Properties predicted by machine learning for known or invented materials.

## amorphous Ta<sub>2</sub>O<sub>5</sub>-ZrO<sub>2</sub>-HfO<sub>2</sub> (31.6 mol% Ta<sub>2</sub>O<sub>5</sub> and 28.9 mol% HfO<sub>2</sub>, balance ZrO<sub>2</sub>)
ML-r²SCAN+rVV10 results
remark: a learned potential made the glass
Young's modulus: 116 GPa

## amorphous In<sub>2</sub>O<sub>3</sub>-Nb<sub>2</sub>O<sub>5</sub> (36 mol% Nb<sub>2</sub>O<sub>5</sub>, balance In<sub>2</sub>O<sub>3</sub>)
ML-r²SCAN+rVV10 results
remark: a learned potential made the glass
density: 6.05 g/cm³

## tetragonal GaKSe2 (No. 122)
ML-HSE06+D3 results
estimated band gap: 2.89 eV

## I4/m Ti5Te4(100) on Pnma BiCuS2(001)
ML-r²SCAN+rVV10 results
remark: this method failed a lab check
work of separation: 0.58 J/m²

## Sr4Nb2O9 (P63/m), Sr vacancy, in the growth that favours it most
ML-r²SCAN with HSE06 band edges results
remark: further charges may be stable
formation energy with Fermi level in mid gap: 0.88 eV

## P3121 AlPO4(0001) on I222 Ag2BaSnSe4(100)
ML-r²SCAN+rVV10 results
remark: this method failed a lab check
work of separation: 0.90 J/m²

## orthorhombic Ag2SiTe2S (No. 36), point defect Te_Si, growth conditions most conducive to defect formation
ML-r²SCAN+rVV10 with HSE06 band edges results
remark: further charges may be stable
formation energy with Fermi level in mid gap: 1.08 eV

## monoclinic FeSrBaN2 (No. 12)
ML-r²SCAN and HSE06 results
static permittivity: 14.2

## Fe3IrPt2 (P4/mmm), (104) surface
ML-r2SCAN results
surface energy: 2.09 J/m2

## a-SiO2/a-HfO2 (oxide layer: 75% Ca + 25% Ce)
ML-r2SCAN results
remark: a learned potential made the glass; this method failed a lab check; the HfO2 is largely crystalline
threshold shift: -0.752 V

## amorphous La0.48Sn0.32Zn0.2O1.56
ML-r²SCAN with HSE06's shift results
remark: a learned potential made the glass; this method failed a lab check
estimated Tauc gap: 3.67 eV

## Ag2F(10-10) (P-3m1)/NaMgF3(010) (Pnma)
ML-r²SCAN+rVV10 with HSE06 band edges results
remark: this method failed a lab check
electron barrier: 4.42 eV

## Ti3Al(10-10) (P63/mmc)/SrNb2O6(101) (P21/c)
ML-r²SCAN+rVV10 with HSE06 band edges results
remark: this method failed a lab check
electron barrier: 0.30 eV

## crystalline Mo3TiN4/a-Al2O3
ML-r2SCAN results
remark: a learned potential made the glass; this method failed a lab check
effective work function: 3.62 eV

## Ba2MgZnSb4 (I-4m2)
ML-HSE06 results
estimated band gap: 0.00 eV

## hexagonal Ti4NiC3 (No. 194)
ML-r²SCAN, quasi-harmonic to first order results
mean linear thermal expansion at 300 K by r2SCAN: 7.3 10⁻⁶/K